{"formula": "BiGaLi", "sg": "No. 216", "xc": "ML-r²SCAN", "absorptive part of the interband relative permittivity at 3 eV": 13.9}
{"formula": "Cu₁₀Mn₅S₄Se₁₂", "sg": "No. 121", "xc": "ML-r2SCAN+rVV10", "absorptive part of the interband relative permittivity at 3 eV": 7.34}
{"formula": "HfNbZr₆", "sg": "No. 38", "xc": "ML-r²SCAN", "absorptive part of the interband relative permittivity at 3 eV": 16.2}
{"formula": "Sr2Fe2SiSn3", "sg": "Cm", "xc": "ML-r²SCAN", "absorptive part of the interband relative permittivity at 3 eV": 13.0}